Predictions of a model fitted to DFT for known or invented materials:

Compound; Space group; Method; Result
BeIn2Se3S; Pmn2_1; ML-r2SCAN+rVV10; vibrational contribution to the free energy at 298 K -18 meV per atom
Sr2CaSc2Pt7; R-3m; ML-DFT-r2SCAN; interband imaginary permittivity ε″ at 3 eV 10.3
Sc2PtSb3; P-4m2; ML-DFT-r2SCAN; σ_abs/V for a small spherical nanoparticle in water at λ = 700–1350 nm 5.39 μm²/μm³
Cs2Mn2O3; R-3m; ML-r2SCAN shifted to the HSE06 gap; limiting efficiency of a 0.5-micrometre-thick solar cell based on the direct absorption spectrum 6.0 %
Tl3PO4; P1; ML-DFT-r2SCAN; vibrational contribution to the free energy at 50 K 57.8 meV per atom
BaPt5Si2; Immm; ML-DFT-r2SCAN; E_coh (SOC) 5.42 eV atom⁻¹
La2Rh2Al; C2/c; ML-DFT-r2SCAN; hydrostatic bulk modulus 84 GPa
Cu4FeAlO6; I4_1/acd; ML-r2SCAN+U; VB1–VB2 splitting in the spin channel of the VBM 0.001 eV
YBiAl; P-62m; ML-DFT-r2SCAN; elastic stiffness C11 95 GPa
ZnBiPS; R3m; ML-DFT-r2SCAN; Fröhlich electron-phonon coupling parameter for holes 0.70
Y4Te4S; P4/nmm; ML-DFT-r2SCAN; elastic stiffness C33 122 GPa
cubic Cr (100) deposited on hexagonal YGa2 (10-11); -; ML-r2SCAN+rVV10; CPD -0.39 eV